Machine-learning estimates, not calculations

surrogate r2SCAN+rVV10 gives a Pd(100) [Fm-3m]/CuCl(100) [F-43m] stack (remark: this method failed a lab check: work of separation) a work of separation (WoS) of 1.63 J m-2.
surrogate r2SCAN+rVV10 predicts that I4/mmm Gd2BiO2(101) on I-42d CuInTe2(110) (remark: this method failed a lab check: work of separation) has a work of separation (WoS) of 0.76 J m-2.
surrogate r2SCAN+rVV10 predicts that a Ta2N(10-10) [P-31m]/Nb2AlC(0001) [P63/mmc] stack has a work of separation (WoS) of 4.52 J m-2.
surrogate r2SCAN+rVV10 predicts that a HfRu(110) [Pm-3m]/TiC(100) [Fm-3m] stack has a work of separation (WoS) of 3.38 J m-2.
surrogate r2SCAN+rVV10 predicts that a NbTe2(20-1) [C2/m]/NaI(110) [Fm-3m] stack (remark: this method failed a lab check: work of separation) has a work of separation (WoS) of 0.22 J m-2.
surrogate r2SCAN+rVV10 gives an YPd3(110) [Pm-3m]/BaCu4S3(011) [Cmcm] stack (remark: this method failed a lab check: work of separation) a work of separation (WoS) of 1.88 J m-2.
surrogate r2SCAN+rVV10 predicts that Pm-3m Pd3Sn(111) on Fd-3m MgAl2O4(111) (remark: this method failed a lab check: work of separation) has a work of separation (WoS) of 2.26 J m-2.
surrogate r2SCAN+rVV10 gives a MgBr2(0001) [P-3m1]/KI(110) [Fm-3m] stack a work of separation (WoS) of 0.15 J m-2.